Estimated by a model fitted to DFT

Q: What does estimated r2SCAN give for substitutional Te on the Ge sublattice diffusing with a Ge vacancy, q = 0 in Ge (diamond-cubic)?
A: The energy barrier for diffusion (excluding formation) is 1.3 eV.